# Predictions of a model fitted to DFT for materials that may not exist (not simulated directly)

Formula; Space group; Method; Absorption of a small sphere in water (700 to 1350 nm) [μm²/μm³]
Mg3WPd2 intermetallic; P4/mmm; ML-DFT-r2SCAN; 3.9